Approximate values from a learned model.

monoclinic RbZn(HSeO₃)₂Br (P2/c) / ML-r2SCAN / electronic dielectric constant: 2.90